Surrogate-model predictions for possibly hypothetical materials (not simulated directly)

[ML-r2SCAN+D3] amorphous Ga13Sb15Se55Te17 (remark: a learned potential made the glass): estimated band gap excluding tail states = 1.15 eV
[ML-HSE] a-Si0.53Mg0.24Al0.23O1.65 (remark: a learned potential made the glass): estimated electronic gap counting tail states = 5.51 eV
[ML-HSE] a-Al0.47Si0.36Ta0.17O1.85 (remark: a learned potential made the glass): estimated electronic gap counting tail states = 5.08 eV
[ML-HSE] amorphous silicon aluminum oxynitride (Al/(Si+Al) = 0.49, N/(N+O) = 0.11) (remark: a learned potential made the glass): estimated electronic gap counting tail states = 4.83 eV
[ML-HSE] amorphous S78La22 oxynitride with 20% N (remark: a learned potential made the glass): estimated electronic gap counting tail states = 4.44 eV
[ML-r2SCAN+D3] a-Ge0.52Sb0.48 (remark: a learned potential made the glass): estimated band gap excluding tail states = 1.11 eV
[ML-HSE] amorphous Si67Ta27La6 oxide (remark: a learned potential made the glass): estimated electronic gap counting tail states = 5.27 eV
[ML-HSE] amorphous Ge33Sb2Te51Se14 (remark: a learned potential made the glass): estimated band gap excluding tail states = 1.35 eV